About these data: all values are estimated by a machine-learned model of the named method and are neither calculated nor measured. Some random noise has been added.

ML-estimated r2SCAN | substitutional Ga at the interface of MoSi₂ (MoSi2 type) on Ge(110) (remark: an idealized interface) | interfacial segregation energy | -0.6 eV
We consider the In/Si(110) heterointerface hosting one Ti atom in an interstitial position (remark: an idealized interface), for which the ML-estimated r2SCAN segregation energy (best interface site versus semiconductor bulk, negative values favour pile-up) is -1.35 eV.
ML-estimated r2SCAN predicts the bulk-to-interface segregation energy for Bi on the Si sublattice sitting between the Ru (hcp) film and the Si(111) surface (remark: an idealized interface) to be -0.69 eV.
For the segregation energy per dopant atom for Al₀.₆Nd₀.₄O₁.₅ on Si(100) with the Ti_i defect at the interface (remark: an idealized interface; a learned potential made the glass), the ML-estimated r2SCAN value is -1.28 eV.
For interstitial Fe at the buried interface of AgZn (relaxed from COD 9008800)-covered Si(111) (remark: an idealized interface), the solute segregation energy (energy with the dopant at its preferred interface site less that with it in the semiconductor) expected from ML-estimated r2SCAN is -1.3 eV.
The table lists the ML-estimated r2SCAN segregation energy (energy change on moving the dopant from inside the semiconductor to its most stable interface site) for P at a site normally held by Ge at the interface of Ti₂N on Ge(100) (remark: an idealized interface) as -1.6 eV.
In ML-estimated r2SCAN, the bulk-to-interface segregation energy associated with the Os/Si(111) heterointerface hosting substitutional N (remark: an idealized interface) is -1.6 eV.
If you need the interfacial segregation energy (energy at the preferred interface site, taking the semiconductor interior as zero) for the B_Si substitutional defect where Ca₅Ge₃ meets SiGe(110) (remark: an idealized interface), ML-estimated r2SCAN gives about 0.1 eV.
Q: What is the ML-estimated r2SCAN minimum segregation energy (interface minus semiconductor interior, at the most favourable site) for an interface between Hf₅Ga₃ (relaxed from COD 1523286) and Si(100) containing Bi on a host lattice site (remark: an idealized interface)? A: about -2.04 eV.
Based on ML-estimated r2SCAN, the bulk-to-interface transfer energy (dopant energy at the best interface site minus that in the semiconductor) for BaGe on Si(111) with N at an interstitial site at the interface (remark: an idealized interface) is estimated at -1.5 eV.
System: Te occupying one Ge site at the interface of Ge(111) with an overlayer of Pt₂Ge (remark: an idealized interface); functional: ML-estimated r2SCAN; interfacial dopant segregation energy: -1.6 eV.
For reference, the ML-estimated r2SCAN best-site segregation energy for an interstitial Ni atom at the interface of Si(110) with an overlayer of ZrSi₂ (remark: an idealized interface) is -1.8 eV.
We report the ML-estimated r2SCAN best-site segregation energy (interface minus semiconductor interior) for Mg on the Ge sublattice at the plane of contact between HfSn and Ge(100) (remark: an idealized interface) as about -1.82 eV.
Property: best-site segregation energy; system: the B_i defect at an interface site in the Nb₃Ga₂ (relaxed from COD 1523839)/Si(110) stack (remark: an idealized interface); ML-estimated r2SCAN value: -3.11 eV.
The interface segregation energy (lowest-energy interface site minus semiconductor bulk site) for the Ta interstitial at the plane of contact between HfGe₂ and Si(110) (remark: an idealized interface), according to ML-estimated r2SCAN, is -2.26 eV.
[ML-estimated r2SCAN] The solute segregation energy (energy with the dopant at its preferred interface site less that with it in the semiconductor) for the Re/Si(110) heterointerface hosting substitutional In (remark: an idealized interface) is -1.56 eV.
Turning to As on the Si sublattice at an interface site in the Mg₂La (relaxed from COD 2206344)/Si(111) stack (remark: an idealized interface), the ML-estimated r2SCAN interface segregation energy (referenced to the dopant inside the semiconductor, negative if the best interface site attracts it) amounts to -1.9 eV.
